Estimates from a network trained on simulations for known or invented materials (not calculations).

When La3Ga8FeBr4O16 in Pc (for T = 300 K) is calculated with ML-r²SCAN, the lattice thermal conductivity without isotope scattering is 1.48 W/(m K).

When BiPrO3 in R-3c is calculated with ML-r²SCAN, the average LTC at 300 K excluding isotope scattering, from r2SCAN Boltzmann transport calculations is 2.32 W/(m K).